Estimates, from a fitted model

Nominal ML-estimated point of fusion of Fe₂Mn₃Rb₃Br₁₅: 647 K
Te₂Rh₀.₃Ir₀.₇ datasheet
ML-estimated melting point (typ.): 1563 kelvins
Regarding NiH₄Se₂Cl₂, its ML-estimated temperature of fusion is 490 K.
Au₀.₈₂Co₀.₁₈ (room temperature) — ML-estimated melting point: 1323 K
Update: OsZn₂S₆ ML-estimated melting point is 1579 kelvins.